Estimated by a model fitted to DFT

Mo₃B₂(110) (P4/mbm) covered by MgPd(110) (Pm-3m)
functional: surrogate r2SCAN+rVV10
W_sep: 3.83 J/m²

HoRh(110) (Pm-3m) covered by TaB(111) (Cmcm)
functional: surrogate r2SCAN+rVV10
W_sep: 3.59 J/m²

MoSi₂(110) (I4/mmm) covered by Ga(001) (Cmce)
functional: surrogate r2SCAN+rVV10
W_sep: 2.26 J/m²

Al(001) deposited on pseudobrookite-type Ta₃N₅(011)
functional: surrogate r2SCAN+rVV10
remark: this method failed its lab check
W_sep: 1.39 J/m²

BiVO₄(11-1) (C2/c) covered by Ti₂GaN(0001) (P6₃/mmc)
functional: surrogate r2SCAN+rVV10
remark: this method failed a lab check: work of separation
W_sep: 3.93 J/m²

V₆Si₅(110) (Ibam) covered by LiTl(110) (Pm-3m)
functional: surrogate r2SCAN+rVV10
W_sep: 1.83 J/m²

LiC(101) (Immm) covered by YCu₅(10-10) (P6/mmm)
functional: surrogate r2SCAN+rVV10
remark: this method failed a lab check: work of separation
W_sep: 1.39 J/m²

Th₂N₂Te(101) (I4/mmm) covered by YSi(001) (Cmcm)
functional: surrogate r2SCAN+rVV10
remark: this method failed a lab check: work of separation
W_sep: 1.21 J/m²

NbPd₃(101) (I4/mmm) covered by Pt(111) (Fm-3m)
functional: surrogate r2SCAN+rVV10
W_sep: 5.67 J/m²

CdZnTe₂(112) (P-4m2) [zincblende (110)] covered by Na(110) (Im-3m)
functional: surrogate r2SCAN+rVV10
remark: this method failed a lab check: work of separation
W_sep: 0.74 J/m²

Al(001) deposited on cubic perovskite-type KMgF₃(110)
functional: surrogate r2SCAN+rVV10
remark: this method failed a lab check: a work of adhesion's change between two substrates
W_sep: 0.58 J/m²

Ba₃In₂O₆(001) (I4/mmm) covered by TiN(100) (Fm-3m)
functional: surrogate r2SCAN+rVV10
remark: this method failed a lab check: work of separation
W_sep: 1.41 J/m²

Fm-3m Rh(100) on P63/mmc K3Bi(10-10)
functional: surrogate r2SCAN+rVV10
remark: this method failed a lab check: work of separation
W_sep: 1.48 J/m²

BeSiN₂(010) (Pna2₁) covered by Au(110) (Fm-3m)
functional: surrogate r2SCAN+rVV10
remark: this method failed a lab check: work of separation
W_sep: 1.38 J/m²

PtSn(10-10) (P6₃/mmc) covered by ZrRh₃(100) (Pm-3m)
functional: surrogate r2SCAN+rVV10
W_sep: 2.98 J/m²

PdCoO₂(01-12) (R-3m) covered by VNi₃(101) (I4/mmm)
functional: surrogate r2SCAN+rVV10
W_sep: 3.86 J/m²

Y₄C₅(100) (Pbam) covered by AcH₂(111) (Fm-3m)
functional: surrogate r2SCAN+rVV10
W_sep: 0.99 J/m²

Sr₂NI(0001) (R-3m) covered by LaOS(110) (Cmce)
functional: surrogate r2SCAN+rVV10
W_sep: 0.29 J/m²

AlN(10-10) (P6₃mc) covered by Ti₂O(01-11) (P-3m1)
functional: surrogate r2SCAN+rVV10
remark: this method failed a lab check: work of separation
W_sep: 2.5 J/m²

LiI(110) (Fm-3m) covered by BaSe₃(100) (P-42₁m)
functional: surrogate r2SCAN+rVV10
W_sep: 0.36 J/m²

Ba₂MgWO₆(111) (Fm-3m) covered by Ta₂GaC(0001) (P6₃/mmc)
functional: surrogate r2SCAN+rVV10
remark: this method failed a lab check: work of separation
W_sep: 1.49 J/m²

AlF₃(0001) (R-3c) covered by TiIr₃(111) (Pm-3m)
functional: surrogate r2SCAN+rVV10
remark: this method failed a lab check: work of separation
W_sep: 0.82 J/m²

Xe(111) (Fm-3m) covered by NiSb(10-10) (P6₃/mmc)
functional: surrogate r2SCAN+rVV10
remark: this method failed a lab check: work of separation
W_sep: 0.17 J/m²

ZnAl₂O₄(111) (Fd-3m) covered by La₂Pd₂O₅(110) (P4₂/m)
functional: surrogate r2SCAN+rVV10
W_sep: 2.96 J/m²

P63/m Nb3S4(11-20) on P-6m2 MoP(10-11)
functional: surrogate r2SCAN+rVV10
W_sep: 2.14 J/m²

NbO₂(100) (I4₁/a) covered by Mo₂C(101) (Pbcn)
functional: surrogate r2SCAN+rVV10
remark: this method failed a lab check: work of separation
W_sep: 2.36 J/m²

CoSn₂(101) (I4/mcm) covered by NbN(100) (Fm-3m)
functional: surrogate r2SCAN+rVV10
W_sep: 1.42 J/m²

TiSi(110) (Pnma) covered by TaIr₃(100) (Pm-3m)
functional: surrogate r2SCAN+rVV10
W_sep: 4.66 J/m²

ZnSb(010) (Pbca) covered by TaN(100) (Fm-3m)
functional: surrogate r2SCAN+rVV10
remark: this method failed a lab check: work of separation
W_sep: 1.27 J/m²

Ba₃SnO(110) (Pm-3m) covered by NiSi₂(110) (Fm-3m)
functional: surrogate r2SCAN+rVV10
W_sep: 1.21 J/m²

AlAs(100) (F-43m) covered by YSi₂(10-10) (P6/mmm)
functional: surrogate r2SCAN+rVV10
remark: this method failed a lab check: work of separation
W_sep: 2.15 J/m²

Co₂MnSn(110) (Fm-3m) covered by Be(0001) (P6₃/mmc)
functional: surrogate r2SCAN+rVV10
W_sep: 3.36 J/m²